These calculated values have been blurred a little, so none is exact.

We report the approximate HSE06 band offset shift (Si$_{0.5}$Ge$_{0.5}$ − Si) for Sn replacing Ge or Si at the interface between Si$_{0.5}$Ge$_{0.5}$ and the Si(111) substrate (1.95×10¹⁴ per cm²) (remark: the alloy is an ordered stand-in) as -0.01 eV.
In the case of substitutional silicon adjacent to substitutional beryllium (Si$_{C}$–Be$_{C}$) in cubic diamond (carbon), the pairing energy for neutral pair from neutral constituents (isolated defects minus complex) from approximate HSE06 is 2.9 eV.
For a system consisting of calcium replacing aluminum adjacent to carbon replacing oxygen (Ca$_{Al}$–C$_{O}$) in α-aluminium oxide (R$\bar{3}$c) (remark: the host may rearrange around C_O–Ca_Al(+2)), the approximate HSE06 double donor level (+1/+2) below E$_c$ is about 5.8 eV.
Approximate r2SCAN+rVV10 | MgF$_2$ (100) covered by Al (111) (remark: this method failed a lab check: work of separation) | work of separation W$_{sep}$ | about 0.4 J/m^2
The approximate r2SCAN functional places the lowest energy found at a separation of 3.61 Å relative to the nearest-neighbor pair (charge state 0) for oxygen replacing carbon adjacent to beryllium replacing silicon (O$_{C}$–Be$_{Si}$) in 4H-carborundum at about 1.95 eV.
System: interstitial cobalt (Co$_{i}$) diffusion in hexagonal boron nitride (P6$_3$/mmc, neutral, unpaired electrons: 1); functional: approximate HSE06; ΔE$_m$ for migration in the (0 0 1) plane: 0.32 eV.
For a system consisting of tantalum replacing hafnium adjacent to carbon replacing oxygen (Ta$_{Hf}$–C$_{O}$) in monoclinic hafnium dioxide (P2$_1$/c), the approximate HSE06 pairing energy for neutral pair from neutral constituents (isolated defects minus complex) is 2.95 eV.
When 1L-PtS$_2$ contacted by Co (0001) is treated with approximate r2SCAN+rVV10, the unrelaxed work of adhesion is 1.64 J/m^2.
Estimated valence band step from SnO to WSTe for 1L-SnO/1L-WSTe (remark: this method failed a lab check: barrier for holes) (approximate r2SCAN+rVV10 with HSE06 band edges): 1.75 eV.
Approximate r2SCAN relative solute energy in bulk Si$_{0.75}$Ge$_{0.25}$ (solute in bulk Si taken as zero) for F as an interstitial at the interface of Si0.75Ge0.25 on Si(110) (1.19×10¹⁴ per cm²) (remark: the alloy is an ordered stand-in): about 0.0 eV.
We consider the MgS–Ge heterointerface on a (110) GaAs substrate (remark: this method failed a lab check: barrier for electrons), for which the approximate HSE06 + spin-orbit coupling conduction band step from MgS to Ge is about -0.7 eV.
Based on approximate r2SCAN+rVV10 with HSE06 band edges, the valence band step from CuInTe$_2$ to CrN for a CrN (100)/CuInTe$_2$ (103) junction is estimated at about -0.8 eV.
Approximate r2SCAN predicts the transition level (+4/+5) above E$_v$ for a vacant carbon site adjacent to chlorine replacing carbon (Va$_{C}$–Cl$_{C}$) in 4H-carborundum (P6$_3$mc) (remark: Cl_C–v_C(+5) may not be converged; Cl_C–v_C(+4) may not be converged) to be about -0.13 eV.
With exchange and correlation described by approximate r2SCAN+rVV10 with HSE06 band edges, the conduction band step from LaCuO$_2$ to ZrO$_2$ for P21/c ZrO2(111) on R-3m LaCuO2(01-12) is 0.03 eV.
The approximate r2SCAN prediction for the pairing energy for (Al$_{Zn}$–Cu$_{Zn}$) (q = +1) formed from Al$_{Zn}$ (q = +1) + Cu$_{Zn}$ (q = 0) (isolated defects minus complex) of copper replacing zinc adjacent to aluminum replacing zinc (Cu$_{Zn}$–Al$_{Zn}$) in wurtzite zinc(II) oxide (P6$_3$mc) is 0.20 eV.
For the E$_{seg}$ per defect of the O-doped Mo Σ3(110) twist GB (interstitial site 1), approximate r2SCAN (Ansatz, on a learned potential's structure, coarse mesh) yields -2.08 eV.
In approximate HSE06, the transition level (−4/−3) above E$_v$ associated with germanium replacing aluminum adjacent to fluorine replacing oxygen (Ge$_{Al}$–F$_{O}$) in sapphire (aluminium oxide) (remark: some electrons of F_O–Ge_Al(-3) may be the host's own; some electrons of F_O–Ge_Al(-4) may be the host's own) is about 7.33 eV.
